## orthorhombic Y7Sb8RuAu4 [No. 71]
ML-r2SCAN+rVV10 results
position of the lowest plasmon resonance: 14.6 eV

## trigonal BaPd6Au7 [No. 156]
ML-DFT-r2SCAN results
absorptive part of the interband relative permittivity at 3 eV: 10.9

## tetragonal BaNi2Ge2 [No. 129]
ML-DFT-r2SCAN results
mean atomic volume: 19.2 Å³ per atom

## rhombohedral Y4Te3SeS2 [No. 166]
ML-r2SCAN+rVV10 and r2SCAN results
hole–LO-phonon Fröhlich coupling α_h: 1.21